1. Ba$_{3}$Pd$_{8}$Pt (Pmmm): ML-r²SCAN energy of the lowest-lying plasmon 9.2 eV
2. Ca$_{2}$ZrTe$_{4}$ (C2): ML-r2SCAN+rVV10 elastic stiffness C11 59 GPa
3. NaAl$_{3}$As$_{2}$Te$_{2}$ (P$\bar{4}$m2): ML-r2SCAN+rVV10 and r2SCAN electron polaron effective mass 0.45 m0
4. NaV$_{3}$NiRu$_{2}$PtO$_{15}$ (P$\bar{1}$): ML-r2SCAN+U bandgap pressure coefficient α$_{P}$ -5 meV/GPa
5. TlCdGaF$_{6}$ (Pmmm): ML-r2SCAN shifted to the HSE06 gap maximum theoretical PV efficiency for a 0.5-micrometer-thick absorber (direct absorption only) 0.0 %
6. BaTe$_{2}$O$_{5}$ (P$\bar{1}$), $\mathrm{Te_{i}}$: ML-HSE (remark: further charges may be stable) (0/-) CTL below the CBM 1.52 eV
7. In0.3125Ga0.6875P/Zn0.3125Mg0.6875S0.5Se0.5 on In0.25Al0.75As0.25P0.75(001): ML-HSE06 with spin–orbit coupling predicted bandgap of the second layer 3.33 eV
8. ThZrSe$_{2}$ (C2): ML-r2SCAN+rVV10 lateral contraction ratio ν 0.287
9. PbGa$_{2}$NpBr$_{6}$ (R3): ML-r2SCAN+rVV10 effective hole mass along the crystallographic c axis 2.94 m0
10. Ca2Pt3SnGe4 (P-4m2): ML-r²SCAN Θ$_{D}$ 198 K
11. Ti$_{4}$Co$_{5}$Zn (P4/mmm): ML-r²SCAN mean imaginary part of the interband dielectric function from 800 to 2500 nm 22.4
12. CdNpCl$_{6}$ (C2/m): ML-r2SCAN with spin–orbit coupling k-linear spin-splitting coefficient of the valence band 0.0000 eV Å